A fitted model's guesses for known or invented materials.

ML-r²SCAN run on CeO₂₄Zr₁₁ [P1, no. 1] finished: average lattice thermal conductivity κL at 300 K without isotope scattering (Boltzmann transport equation, r2SCAN) = 4.7 W m-1 K-1
ML-r²SCAN run on CdCu₂GeS₄ [Pmn2₁, no. 31] finished: average lattice thermal conductivity κL at 300 K without isotope scattering (Boltzmann transport equation, r2SCAN) = 4.6 W m-1 K-1
ML-r2SCAN+rVV10 run on Bi₃GePdS₈ [Pca2₁, no. 29], at 300 K finished: phonon thermal conductivity of the isotopically pure crystal = 0.83 W m-1 K-1
ML-r²SCAN run on NaSr4SiS4 [Pban] finished: average lattice thermal conductivity κL at 300 K without isotope scattering (Boltzmann transport equation, r2SCAN) = 3.6 W m-1 K-1